* monoclinic C₁₆H₁₂N₈Mg (C2/c): ML-r²SCAN+rVV10 hole mass 7.6 m_e
* monoclinic ordered Cs₀.₅Rb₀.₅BH₄ (P2₁): ML-DFT-r2SCAN bulk modulus 11.3 GPa
* CoP2 (Pa-3): ML-DFT-r2SCAN mean linear thermal expansion at 300 K 7.4 ppm/K
* orthorhombic KRbB₃C₂₂ (Cmmm): ML-DFT-r2SCAN predicted band gap 0.00 eV